Surrogate-model predictions

{"compound": "wurtzite-type BeO(112̄0) covered by Ag(001)", "method": "ML-r2SCAN+rVV10", "remark": "this method failed a lab check: a work of adhesion's change between two substrates", "work of separation W_sep [J/m²]": 0.53}
{"compound": "LaSeF(0001) with a K₂PdCl₄(100) overlayer", "method": "ML-r2SCAN+rVV10", "work of separation W_sep [J/m²]": 0.83}
{"compound": "FeAs₂(010) with a TiO(001) overlayer", "method": "ML-r2SCAN+rVV10", "remark": "this method failed a lab check: work of separation", "work of separation W_sep [J/m²]": 1.97}
{"compound": "Fd-3m ScNi2(100) on Pm-3n Mo3Ge(100)", "method": "ML-r2SCAN+rVV10", "work of separation W_sep [J/m²]": 4.84}
{"compound": "TaB(111) with a Pt(110) overlayer", "method": "ML-r2SCAN+rVV10", "work of separation W_sep [J/m²]": 4.99}
{"compound": "MgTiO₃(101̄4) with a BeSe(110) overlayer", "method": "ML-r2SCAN+rVV10", "work of separation W_sep [J/m²]": 1.31}
{"compound": "P4/mmm BaNb4O6(100) on P4/nmm AcOCl(001)", "method": "ML-r2SCAN+rVV10", "remark": "this method failed a lab check: work of separation", "work of separation W_sep [J/m²]": 0.72}
{"compound": "Ca₃SnO(100) with an AuSn(101̄1) overlayer", "method": "ML-r2SCAN+rVV10", "remark": "this method failed a lab check: work of separation", "work of separation W_sep [J/m²]": 1.37}
{"compound": "Ac(111) with a MgAg(111) overlayer", "method": "ML-r2SCAN+rVV10", "work of separation W_sep [J/m²]": 1.95}
{"compound": "GaSb(110) with a LaPb₃(110) overlayer", "method": "ML-r2SCAN+rVV10", "remark": "this method failed a lab check: work of separation", "work of separation W_sep [J/m²]": 0.99}
{"compound": "Im-3m Fe(110) on Pm-3m TbMg(100)", "method": "ML-r2SCAN+rVV10", "work of separation W_sep [J/m²]": 3.13}
{"compound": "rutile-type OsO₂(110) covered by Cr(110)", "method": "ML-r2SCAN+rVV10", "remark": "this method has passed no lab check, and failed one on pairs that react", "work of separation W_sep [J/m²]": 3.97}